Machine-learning estimates, not calculations

zinc-blende InP, Hf_In-Zn_In complex; estimated HSE06; fixed-charge binding energy for Hf_In(+1) + Zn_In(-1) → Hf_In–Zn_In(0): 0.3 eV
sinoite (Si2N2O), C_O-Cl_O complex; ML-estimated HSE06; binding energy of the neutral pair: 3.03 eV
diamond (C), complex of an extra O atom between lattice sites and Al at a site normally held by C at nearest-neighbour separation; surrogate HSE06; stabilization energy of the pair in Al_C(0) + O_i(0) → Al_C–O_i(0): 2.07 eV
4H-SiC, substitutional Al on the Si site paired with Cl on the Si sublattice at nearest-neighbour distance; ML-estimated HSE06; charge-conserving binding energy for Al_Si(-1) + Cl_Si(+3) → Al_Si–Cl_Si(+2): 1.34 eV
hexagonal La2O3, Li_La-V_La complex; ML-estimated HSE06; energy gain upon Li_La(-2) + v_La(-3) → Li_La–v_La(-5): -0.5 eV
α-quartz SiO2 (P3221), Se-on-O substitution with the N_O substitutional defect as its nearest neighbour; estimated HSE06; E_B (neutral): 0.36 eV
zinc-blende BAs, Cu at a site normally held by B as a nearest neighbour of a vacancy left by a missing B atom; surrogate HSE06; energy released by the reaction Cu_B(-1) + v_B(-1) → Cu_B–v_B(-2): 0.66 eV
wurtzite GaN, first-neighbour pair formed by interstitial Co and the C-on-Ga substitution; estimated HSE06; binding energy for C_Ga(+1) + Co_i(+2) → C_Ga–Co_i(+3): 0.39 eV
Ge-I, Li interstitial next to a Li atom at an interstitial site; ML-HSE06; energy released by the reaction Li_i(+1) + Li_i(+1) + 2 e⁻ → Li_i–Li_i(0): 0 eV
zircon, ZrSiO4, Sn occupying one Zr site directly beside one Ca atom in place of a host Zr atom; ML-predicted HSE06; binding energy (attraction positive) for Ca_Zr(-2) + Sn_Zr(-2) → Ca_Zr–Sn_Zr(-4): -1.04 eV
2H-MoS2, Sb on Mo's site next to a vacancy of S; surrogate HSE06; reaction energy gain for Sb_Mo(-1) + v_S(0) → Sb_Mo–v_S(-1): 0.39 eV
monoclinic ZrO2 (P21/c), As on Zr's site next to In on Zr's site; estimated HSE06; complex binding energy for total charge +2: 0.29 eV
zinc-blende CdTe, Ag_Cd substitution paired with Cu at a Cd site; ML-estimated HSE06; binding energy (attraction positive) for Ag_Cd(-1) + Cu_Cd(-1) → Ag_Cd–Cu_Cd(-2): -0.27 eV
rhombohedral LaAlO3 (R-3c), In at a site normally held by Al immediately neighbouring the Ge-on-La substitution; estimated HSE06; binding energy (Fermi level at mid-gap): 0.28 eV
bixbyite In2O3, Zn on the In sublattice with S substituting for O as its nearest neighbour; surrogate HSE06; neutral binding energy: 1.49 eV
bulk 2H-WS2, Ti substituting for W adjacent to Ta on the W sublattice; ML-estimated HSE06; complex binding energy, Ta_W(-1) + Ti_W(-1) → Ta_W–Ti_W(-2): -0.57 eV
SiGe, ordered as zinc blende (the real alloy is random), Sc substituting for Ge in the first coordination shell of the Ge monovacancy; surrogate HSE06; binding energy (positive if they attract) (between neutral defects): 0.86 eV
zinc-blende GaAs (F-43m), Fe_i interstitial beside carbon replacing a gallium atom; surrogate HSE06; binding energy of the +1 complex: 0.37 eV
In0.5Ga0.5As, with In and Ga in alternate (001) planes (the real alloy is mostly random), Nb_In substitutional defect next to Sb at a site normally held by Ga; ML-predicted HSE06; pair binding energy (Nb_In(0) + Sb_Ga(+2) → Nb_In–Sb_Ga(+2)): 0.14 eV
wurtzite AlN (P63mc), complex of phosphorus replacing an aluminum atom and a nitrogen atom at an interstitial site; ML-estimated HSE06; reaction energy gain for P_Al(+2) + N_i(0) → P_Al–N_i(+2): 0.67 eV
monoclinic HfO2, B on Hf's site next to Ta on Hf's site; ML-estimated HSE06; binding energy for all-neutral constituents: 4.09 eV
zinc-blende GaSb, P_Ga substitutional defect adjacent to an interstitial Sb atom; ML-predicted HSE06; binding energy of the -1 complex: 1.08 eV
tetragonal SrTiO3, N_O-W_Ti pair; surrogate HSE06; pair binding energy (N_O(+2) + W_Ti(+2) → N_O–W_Ti(+4)): -0.02 eV
diamond cubic Si (Fd-3m), platinum replacing a silicon atom beside germanium in place of one silicon atom; ML-predicted HSE06; binding energy associated with Ge_Si(0) + Pt_Si(-1) → Ge_Si–Pt_Si(-1): 0.01 eV